# Properties predicted by machine learning for real and hypothetical materials (not first-principles results)

With ML-r2SCAN+rVV10, we obtain for amorphous ZnWGeInOx (Zn:W:Ge:In = 47:23:20:10) (remark: a learned potential made the glass) a mass density ρm of 5.80 g cm⁻³.
Calculations on amorphous AlSiZrOx (Al:Si:Zr = 65:28:7) with ML-r2SCAN+rVV10 (remark: a learned potential made the glass) yield a mass density ρm of 3.08 g cm⁻³.
With ML-r2SCAN+rVV10, we obtain for amorphous Ge44Te36Se20 (remark: a learned potential made the glass) a mass density ρm of 5.19 g cm⁻³.
Calculations on amorphous SnTiMgOx (Sn:Ti:Mg = 68:16:16) with ML-r2SCAN+rVV10 (remark: a learned potential made the glass) yield a mass density ρm of 5.82 g cm⁻³.
With ML-r2SCAN+rVV10, we obtain for amorphous Si63Ti29La8 oxynitride with 53% N (remark: a learned potential made the glass) a mass density ρm of 3.54 g cm⁻³.
With ML-r2SCAN+rVV10, we obtain for amorphous LaTaBiOx (La:Ta:Bi = 49:30:21) (remark: a learned potential made the glass) a mass density ρm of 7.37 g cm⁻³.
With ML-r2SCAN+rVV10, we obtain for amorphous Y-Hf-O-N (cation ratio Y:Hf = 53:47, N/(N+O) = 0.41) (remark: a learned potential made the glass) a mass density ρm of 7.27 g cm⁻³.
With ML-r2SCAN+rVV10, we obtain for amorphous Ga–Ge–Sb–S (21 at.% Ga, 48 at.% Ge, 10 at.% Sb and 21 at.% S) (remark: a learned potential made the glass) a mass density ρm of 4.83 g cm⁻³.